A fitted model's guesses:

| Formula | Theory | Remark | Formation energy [eV per atom] |
|---|---|---|---|
| amorphous silicon-arsenic-tellurium-selenium (26 at.% Si, 18 at.% As, 13 at.% Te and 43 at.% Se) | ML-r2SCAN+D3 | a learned potential made the glass | -0.19 |